Estimates for ideal, clean interfaces

crystal, method, remark, work of separation [J/m²]
Fm-3m TbTe(100) on F-43m ScAuSn(100), estimated r²SCAN+rVV10, this method failed a lab check: work of separation, 1.4
P4/nmm BaHfN2(001) on R-3 Ba2BiSbO6(10-14), estimated r²SCAN+rVV10, -, 0.69
TbTe(100)/W5Si3(100), estimated r²SCAN+rVV10, -, 1.78
Ag(110)/HfRu(100), estimated r²SCAN+rVV10, -, 3.06
TiO(201)/SrCuAs(10-10), estimated r²SCAN+rVV10, this method failed a lab check: work of separation, 1.55
Al2Ge2O7(100)/CaCd2Sb2(0001), estimated r²SCAN+rVV10, -, 0.58
LiO(10-10)/BaZnF4(010), estimated r²SCAN+rVV10, -, 0.4
Pd(100)/CrB(021), estimated r²SCAN+rVV10, -, 5.85
CuPd(110)/S-ended Ti2SC(0001), estimated r²SCAN+rVV10, "this method has passed no lab check, and failed one on pairs that react", 1.92
PbTe(110)/CuGaS2(110), estimated r²SCAN+rVV10, -, 0.46
Pnma ThS2(001) on R-3m SnSb2Te4(0001), estimated r²SCAN+rVV10, -, 0.47
Pm-3m ScPt3(110) on Pmmn CuTe(001), estimated r²SCAN+rVV10, -, 1.83
CrB4(101)/BiOI(001), estimated r²SCAN+rVV10, this method failed a lab check: work of separation, 0.62
CuPd(110)/Ti5Si3(10−10), estimated r²SCAN+rVV10, "this method has passed no lab check, and failed one on pairs that react", 4.39
PdTe2(0001)/CaH2(100), estimated r²SCAN+rVV10, this method failed a lab check: work of separation, 0.48
Li(100)/YbIn(110), estimated r²SCAN+rVV10, -, 1.41
V2AlC(0001)/PdSi(101), estimated r²SCAN+rVV10, -, 4.05
Ca(001) on BaO-ended BaTiO3(001) (cubic perovskite structure), estimated r²SCAN+rVV10, this method failed a lab check: a work of adhesion's change between two substrates, 0.56
NiSi(011)/Sr(10-11), estimated r²SCAN+rVV10, -, 2.26
I23 Bi12SiO20(110) on Cmcm CaPtO3(110), estimated r²SCAN+rVV10, -, 1.79
Mo3B2(100)/LiCoO2(10-14), estimated r²SCAN+rVV10, this method failed a lab check: work of separation, 2.67
Sn(110)/NaF(100), estimated r²SCAN+rVV10, this method failed a lab check: work of separation, 0.22
MoP(0001)/MgV2O6(001), estimated r²SCAN+rVV10, this method failed a lab check: work of separation, 2.09
Cu(001)/TiAl-ended Ti3AlC(001), estimated r²SCAN+rVV10, "this method has passed no lab check, and failed one on pairs that react", 3.07
Pm-3m LuPd(110) on Pnma CsPbBr3(010), estimated r²SCAN+rVV10, this method failed a lab check: work of separation, 1.26
I41/amd ScPO4(100) on I41/amd HfSiO4(100), estimated r²SCAN+rVV10, -, 2.36
BaZrO3(110)/SrMg2Sb2(0001), estimated r²SCAN+rVV10, -, 0.99
V3B2(100)/TmIn3(110), estimated r²SCAN+rVV10, -, 3.14
AuSn(10-11)/Ca3SnO(100), estimated r²SCAN+rVV10, this method failed a lab check: work of separation, 1.37
ThTe(111)/NdPt2(111), estimated r²SCAN+rVV10, -, 3.55
Ti3InN(110)/Sr3GeO(100), estimated r²SCAN+rVV10, this method failed a lab check: work of separation, 1.8
monoclinic MoO2(10-1)/NbPd3(112), estimated r²SCAN+rVV10, -, 2.42